ML-r²SCAN+rVV10 gives a film of PbZrO3(001) on AgAlS2(101) (remark: this method failed a lab check) a W_sep of 1.4 J/m2.

ML-r²SCAN+rVV10 gives a film of KCl(100) on TiO2(110) (P42/mnm) (remark: this method failed a lab check) a W_sep of 0.3 J/m2.

ML-r²SCAN+rVV10 gives a film of PtSi(100) on FeS2(100) (remark: this method failed a lab check) a W_sep of 1.7 J/m2.

ML-r²SCAN+rVV10 gives a film of Hf3Ge2(100) on SrS(100) (remark: this method failed a lab check) a W_sep of 1.2 J/m2.

ML-r²SCAN+rVV10 gives a film of hexagonal BN(0001) on As2Te3(001) (remark: this method failed a lab check) a W_sep of 0.3 J/m2.

ML-r²SCAN+rVV10 gives C2/m Pt3Si(11-1) on P-62m CaAgP(10-10) (remark: this method failed a lab check) a W_sep of 2.6 J/m2.

ML-r²SCAN+rVV10 predicts that a film of Sn(110) on BaS(100) (remark: this method failed a lab check) has a W_sep of 0.5 J/m2.

ML-r²SCAN+rVV10 gives a film of TaNi2(001) on CuRhO2(01-12) (remark: this method failed a lab check) a W_sep of 3.1 J/m2.

ML-r²SCAN+rVV10 predicts that Pnma Fe3C(010) on P-3m1 Ag2BaS2(10-11) (remark: this method failed a lab check) has a W_sep of 1.7 J/m2.

ML-r²SCAN+rVV10 gives Pa-3 MgTe2(100) on I-42d AgGaSe2(110) (remark: this method failed a lab check) a W_sep of 0.4 J/m2.

ML-r²SCAN+rVV10 gives a film of LaCuO3(10-14) on NdScO3(100) (remark: this method failed a lab check) a W_sep of 2.8 J/m2.

ML-r²SCAN+rVV10 gives a film of Pd(111) on Li3NbO4(110) (remark: this method failed a lab check) a W_sep of 0.9 J/m2.

ML-r²SCAN+rVV10 gives a film of cubic LaAlO3(110) on BaPdS2(110) (remark: this method failed a lab check) a W_sep of 0.6 J/m2.

ML-r²SCAN+rVV10 gives R3c BiAlO3(11-20) on P4/mmm MnGa(001), fit 2 (remark: this method failed a lab check) a W_sep of 2.8 J/m2.

ML-r²SCAN+rVV10 predicts that a film of PtSn(10-10) on PbSe(100) (remark: this method failed a lab check) has a W_sep of 0.7 J/m2.

ML-r²SCAN+rVV10 gives a film of Cu2CdSnTe4(101) on MnSb(10-10) (remark: this method failed a lab check) a W_sep of 0.9 J/m2.

ML-r²SCAN+rVV10 gives a film of tetragonal MoO2(100) on rhombohedral BaTiO3(11-20) (remark: this method failed a lab check) a W_sep of 1.4 J/m2.

ML-r²SCAN+rVV10 gives Pnma MoO3(100) on Fd-3m Si(110), fit 2 (remark: this method failed a lab check) a W_sep of 1.8 J/m2.

ML-r²SCAN+rVV10 predicts that a film of CuSe2(010) on Cu2ZnSiS4(010) (remark: this method failed a lab check) has a W_sep of 0.5 J/m2.

ML-r²SCAN+rVV10 gives P4/nmm NdOCl(001) on I4/mmm Bi2O2Se(103), fit 2 (remark: this method failed a lab check) a W_sep of 0.4 J/m2.

ML-r²SCAN+rVV10 gives Fm-3m BaF2(111) on I4/mcm CsN3(112) (remark: this method failed a lab check) a W_sep of 0.4 J/m2.

ML-r²SCAN+rVV10 gives a film of B6As(10-11) on SrMnO3(100) (remark: this method failed a lab check) a W_sep of 3.2 J/m2.

ML-r²SCAN+rVV10 gives a film of cubic GeTe(100) on TiO2(101) (I41/amd) (remark: this method failed a lab check) a W_sep of 0.4 J/m2.

ML-r²SCAN+rVV10 gives a film of V2O5(001) on CuGaS2(110) (remark: this method failed a lab check) a W_sep of 0.5 J/m2.